A fitted model's guesses (not first-principles results).

[ML-DFT (r2SCAN)] Ag3In3SnS8 (Pna2_1): hole mass parallel to the c-axis = 2.06 m_e